Within ML-r2SCAN, hafnium digermanide in Fm-3m is found to have an enthalpy of formation of -0.25 eV/atom. Within ML-r2SCAN, Mg5V3O12F in P63/m is found to have a valence-band hole effective mass of 8.9 m₀. Within ML-HSE06 with spin–orbit coupling, a CdS1−xSex (x = 0.5625)/InxGa1−xAs (x = 0.6875) heterostructure, (001) orientation, at the in-plane lattice constant of InP (remark: this method failed a lab check) is found to have a conduction band offset Ec(In0.6875Ga0.3125As) − Ec(CdS0.4375Se0.5625) of -0.12 eV. Within ML-r²SCAN+rVV10, a GeSbSe4(001) slab in C2/m is found to have a surface energy of 0.17 J m⁻². Within ML-r2SCAN, La4Si4O13 in P1 is found to have a modulus of rigidity (G) of 46.0 GPa. Within ML-r²SCAN+rVV10, glassy Ge41Sb26Te21S12 (remark: a learned potential made the glass) is found to have a per-atom formation energy of 0.05 eV/atom. Within ML-r²SCAN, averaged at 300 K, over all directions, RbF3 in R3 is found to have a direction-averaged hole mass of 15.6 m₀. the CaTi–a-HfO2 interface was studied in ML-r2SCAN (remark: a learned potential made the glass; this method failed a lab check), where its effective work function equals 3.27 eV. Within an ML model of a dielectric-dependent hybrid with spin–orbit coupling, a β-Al0.5In0.25Ga1.25O3/β-Al1.25In0.5Ga0.25O3 heterostructure, (001) orientation, at the in-plane lattice constant of β-Ga2O3 (remark: this method failed a lab check) is found to have a valence band offset Ev(β-Al0.5In0.25Ga1.25O3) − Ev(β-Al1.25In0.5Ga0.25O3) of 0.18 eV. Within ML-HSE06, Li3TlCl4 in Pm-3m is found to have an estimated energy band gap of 3.45 eV. Within ML-r²SCAN+rVV10 with HSE06 band edges, Ca4P2O(001) covered by P(010) is found to have a valence band offset Ev(P) − Ev(Ca4P2O) of 0.41 eV. Within ML-r2SCAN, the Ir3Os–a-Al2O3 interface (remark: a learned potential made the glass; this method failed a lab check) is found to have an effective work function of 4.92 eV.